Within ML-r2SCAN, amorphous SiO2/HfO2 with a dipole layer of Ga oxide (remark: a learned potential made the glass; this method failed a lab check; the HfO2 is largely crystalline) is found to have a Vth change of 0.13 V.

Within ML-r2SCAN, amorphous SiO2/HfO2 with an oxide layer of 75% Ti and 25% Dy (remark: a learned potential made the glass; this method failed a lab check; the HfO2 is largely crystalline) is found to have a Vth change of -0.12 V.

Within ML-r2SCAN, amorphous SiO2/HfO2 with an oxide layer of 50% Pr and 50% W (remark: a learned potential made the glass; this method failed a lab check; the HfO2 is largely crystalline) is found to have a Vth change of -0.38 V.

Within ML-r2SCAN, amorphous SiO2/HfO2 with an oxide layer of 50% Al and 50% Gd, at 10.9×10¹⁴ cations/cm² (remark: a learned potential made the glass; this method failed a lab check; the HfO2 is largely crystalline) is found to have a Vth change of -0.21 V.

(Ta,Pa)O_x-inserted amorphous SiO2/HfO2 (inserted cations: 75% Ta, 25% Pa) was studied in ML-r2SCAN (remark: a learned potential made the glass; this method failed a lab check; the HfO2 is largely crystalline), where its Vth change equals -0.21 V.

Within ML-r2SCAN, (Mo,Y)O_x-inserted amorphous SiO2/HfO2 (inserted cations: 50% Mo, 50% Y) (remark: a learned potential made the glass; this method failed a lab check; the HfO2 is largely crystalline) is found to have a Vth change of -0.26 V.

Within ML-r2SCAN, (Yb,Nb)O_x-inserted amorphous SiO2/HfO2 (inserted cations: 75% Yb, 25% Nb) (remark: a learned potential made the glass; this method failed a lab check; the HfO2 is largely crystalline) is found to have a Vth change of -0.13 V.

(W,Sc)O_x-inserted amorphous SiO2/HfO2 (inserted cations: 75% W, 25% Sc) was studied in ML-r2SCAN (remark: a learned potential made the glass; this method failed a lab check; the HfO2 is largely crystalline), where its Vth change equals -0.16 V.